Properties predicted by machine learning for possibly hypothetical materials:

Sr<sub>2</sub>TaN<sub>3</sub> [I-4, no. 82] by ML-r2SCAN, quasi-harmonic to first order -> mean linear thermal expansion at 300 K by r2SCAN 7 10⁻⁶/K
LiBeNbO<sub>4</sub> [Pnma, no. 62], temperature: 300 by ML-r²SCAN -> mean lattice thermal conductivity with one isotope of each element at 300 K by the Boltzmann equation in r2SCAN 5 W/(m K)
TbB<sub>2</sub>C<sub>2</sub> [P4/mbm, no. 127] by ML-r2SCAN, quasi-harmonic to first order -> mean linear thermal expansion at 300 K by r2SCAN 6 10⁻⁶/K
MnS<sub>3</sub> [Cmcm, no. 63] by ML-HSE06 -> estimated band gap 0.0 eV